# Machine-learning estimates for real and hypothetical materials

[ML-DFT (r2SCAN)] monoclinic BiLiNaSbSe4 (P2/m, no. 10), (101) face: valence band maximum below the vacuum level = 4.77 eV
[ML-DFT (r2SCAN)] monoclinic HgAc2O4 (C2/m, no. 12), (11-2) face: valence band maximum below the vacuum level = 5.08 eV